Calculated results with some random noise added

[approximate HSE06] monoclinic HfO2, complex of silicon substituting for hafnium and yttrium on the hafnium site (remark: the host may rearrange around Si_Hf–Y_Hf(+1)): reaction energy gain for Si_Hf(+1) + Y_Hf(0) → Si_Hf–Y_Hf(+1) = 0.47 eV